Machine-learning estimates, not calculations

{"compound": "Fddd InOF(101) on F-43m InAs(110)", "method": "ML-predicted r2SCAN+rVV10", "work of separation [J/m²]": 0.88}
{"compound": "P63/mmc lanthanum(0001)/P21/m tantalum trisulfide (10-1) junction", "method": "ML-predicted r2SCAN+rVV10", "work of separation [J/m²]": 2.58}
{"compound": "Pnnm indium monosulfide (100)/R-3m Ba3Nb2O8(01-12) junction", "method": "ML-predicted r2SCAN+rVV10", "work of separation [J/m²]": 0.51}
{"compound": "I41md niobium phosphide (103)/Im-3m lithium(110) junction", "method": "ML-predicted r2SCAN+rVV10", "work of separation [J/m²]": 2.32}
{"compound": "F-43m zinc selenide (111)A/Fm-3m sodium sulfide (111) junction", "method": "ML-predicted r2SCAN+rVV10", "work of separation [J/m²]": 0.55}
{"compound": "P63/mmc WSe2(0001) on P63/mmc AgCoO2(0001)", "method": "ML-predicted r2SCAN+rVV10", "work of separation [J/m²]": 0.93}
{"compound": "Fd-3m Bi2Ir2O7(100) on I4/mmm CsAuCl3(001)", "method": "ML-predicted r2SCAN+rVV10", "remark": "this method failed a lab check: work of separation", "work of separation [J/m²]": 0.44}
{"compound": "Pnnm indium monosulfide (010)/Fm-3m beryllium carbide (111) junction", "method": "ML-predicted r2SCAN+rVV10", "work of separation [J/m²]": 0.63}
{"compound": "Fm-3m triiron silicide (111)/Fd-3m germanium(111) junction", "method": "ML-predicted r2SCAN+rVV10", "remark": "this method failed a lab check: work of separation", "work of separation [J/m²]": 3.18}
{"compound": "P63/mmc osmium(0001)/Pm-3m trinickel silicide (100) junction", "method": "ML-predicted r2SCAN+rVV10", "work of separation [J/m²]": 5.78}
{"compound": "I4/m Ta4N5(100)/Fddd RuGa2(010) junction", "method": "ML-predicted r2SCAN+rVV10", "remark": "this method failed a lab check: work of separation", "work of separation [J/m²]": 2.39}
{"compound": "Pm-3m TmIn3(100)/Fm-3m iridium(110) junction", "method": "ML-predicted r2SCAN+rVV10", "work of separation [J/m²]": 4.12}
{"compound": "Cmce gallium(001)/Im-3m lithium(111) junction", "method": "ML-predicted r2SCAN+rVV10", "work of separation [J/m²]": 2.13}
{"compound": "Im-3m Mo(110) on Pnma ZrPtGe(100)", "method": "ML-predicted r2SCAN+rVV10", "work of separation [J/m²]": 4.02}
{"compound": "Pm-3m ThRh3(110)/P63/mmc magnesium(10-11) junction", "method": "ML-predicted r2SCAN+rVV10", "work of separation [J/m²]": 3.58}
{"compound": "R-3m yttrium oxyfluoride (0001)/Fm-3m xenon(111) junction", "method": "ML-predicted r2SCAN+rVV10", "work of separation [J/m²]": 0.17}